Neural-network predictions for materials that may not exist.

ML-r²SCAN+rVV10 with HSE06 band edges run on Ga₂AsP(112) [zincblende (110)]/cubic SrZrO₃(100) stack finished: valence band offset ΔEv (positive if lower in SrZrO₃) = 2.3 eV
ML-HSE run on Y₃Cu₃Sb₄ (I-43d, cubic), Sb-site Te (Te_Sb) (remark: further charges may be stable) finished: charge-state transition level (+1/0) referenced to the VBM = 0.6 eV
ML-RPBE run on Co₆Ni₄Pd₃Cu₁₁(100) surface (P2/m, monoclinic) finished: adsorption energy of atomic hydrogen at the GGA-RPBE level = -0.3 eV
ML-r²SCAN run on HfV₉TePd₆ (Pm, monoclinic) finished: Drude plasma energy ħΩ_p = 1.8 eV
ML-r²SCAN run on Ba₄P₂BrClO₈ (P2₁/c, monoclinic) finished: static εr = 11
ML-r²SCAN+rVV10 run on C₆H₂NF₅ (Cc, monoclinic) finished: average electron effective mass = 4 m₀
an ML model of a dielectric-dependent hybrid + spin-orbit coupling run on junction between KTaO₃ and SrSn₀.₅Ti₀.₅O₃, pseudomorphic on PrScO₃(001) (remark: this method failed a lab check) finished: conduction band offset ΔEc (positive if lower in KTaO₃) = 1.2 eV
ML-r²SCAN run on AsSbSe glass (atomic ratio As:Sb:Se = 19:41:40) (remark: a learned potential made the glass) finished: zero-frequency dielectric constant = 28
an ML model of the study of adsorption in HSE06 (starting from r²SCAN's structures) run on Na₂BiTaO₆(10-1) surface (P2₁/c, monoclinic) finished: Ead of N using HSE06 = 1.6 eV
ML-r²SCAN, quasi-harmonic to first order run on K₃ErSi₂O₇ (P6₃/mcm, hexagonal) finished: mean linear thermal expansion coefficient at 300 K from r2SCAN = 9 ppm/°C
ML-r²SCAN with HSE06 band edges run on Y₃ScO₆ (Ia-3, cubic), Sc-site Zr (Zr_Sc) (remark: further charges may be stable) finished: charge-state transition level (+1/0) referenced to the VBM = 4.6 eV
ML-r²SCAN run on crystalline Ni₃Hf deposited on Al₂O₃ (remark: a learned potential made the glass) finished: rigid work of separation = 3.1 J m⁻²
ML-r²SCAN+rVV10 run on Zn–Bi–Ge–O glass (21.6 at.% Zn, 15.5 at.% Bi, 6 at.% Ge and 56.9 at.% O) (remark: a learned potential made the glass) finished: mass density = 6.9 g/cm³
ML-r²SCAN+rVV10 with HSE06 band edges run on AuIn₂(111)/Sb₂Te₃ monolayer contact (remark: this method failed a lab check) finished: n-type SBH = -0.2 eV
ML-r²SCAN+rVV10 with HSE06 band edges run on AlGaAs₂(112) [zincblende (110)]/NaBr(100) stack finished: valence band offset ΔEv (positive if lower in NaBr) = 2.4 eV
ML-r²SCAN run on ZrOsAl (Imm2, orthorhombic) finished: B0 = 181 GPa
ML-r²SCAN with hybrid band edges run on Ca₀.₈Hf₀.₂O₁.₂/Si stack (remark: a learned potential made the glass; this method failed a lab check) finished: conduction band discontinuity (barrier for electrons) = 1.3 eV
ML-r²SCAN+rVV10 run on SnI₄O₁₂ bilayer (remark: this method failed a lab check) finished: work of separation W_sep = 0.73 J m⁻²
ML-r²SCAN run on a-SiO₂/a-HfO₂ interface with Ti–Dy oxide interlayer (cation ratio 75:25) (remark: a learned potential made the glass; this method failed a lab check; the HfO2 is largely crystalline) finished: ΔVth = -0.12 V
ML-GGA-PBEsol run on SrCa₂TeO₆ (P2₁/c, monoclinic) finished: heat of formation = -2.4 eV/atom
ML-HSE06 + spin-orbit coupling run on junction between GaSb and In₀.₅Al₀.₅As₀.₅₆₂₅P₀.₄₃₇₅, pseudomorphic on GaAs₀.₂₅Sb₀.₇₅(001) (remark: this method failed a lab check) finished: conduction band offset ΔEc (positive if lower in GaSb) = -0.2 eV
ML-r²SCAN run on Er₅Ga₃/c-BN(001) interface finished: interfacial energy = 2.4 J m⁻²
ML-r²SCAN+rVV10 run on amorphous Zn67Ta33 oxide (remark: a learned potential made the glass) finished: energy of formation ΔEf = -2.3 eV/atom
ML-r²SCAN run on Y2Pd5Pt (Pbam) finished: electron-phonon resistivity at 300 K = 10 micro-ohm cm
ML-r²SCAN+rVV10 with HSE06 band edges run on Pbcn AlTaO4(010) on Fm-3m PbSe(110) finished: valence band offset ΔEv (positive if lower in PbSe) = -2.9 eV
ML-r²SCAN+rVV10 run on Li(110) on Pd₂Si(10−11) (Fe2P type) (remark: this method failed a lab check) finished: W_sep = 2.2 J m⁻²
ML-RPBE run on PtSiSb2 (P21/c), (100) surface finished: energy of adsorption of COOH (GGA-RPBE) = -0.1 eV
ML-r²SCAN+rVV10 with HSE06 band edges run on Sb₂S₃(100)/NiO(100) stack finished: valence band offset ΔEv (positive if lower in NiO) = 0.1 eV
ML-r²SCAN+rVV10 run on Hg₂SiSe₄ (I-42m, tetragonal), Si and Hg on each other's sites, charge: 0 finished: ΔE for site exchange of a nearby atom pair = 1.6 eV
ML-r²SCAN run on PtSi₄Ag (F-43m, cubic) finished: estimated bandgap energy = 0.0 eV
ML-r²SCAN+rVV10 run on LuTaO₄(11-1) with a Cu₃Au(100) overlayer (remark: this method failed a lab check) finished: W_sep = 1.1 J m⁻²
ML-r²SCAN+rVV10 run on Hf₁₉C₁₆P₄(0001) surface (P-3m1, trigonal) finished: surface energy per unit area = 0.5 J m⁻²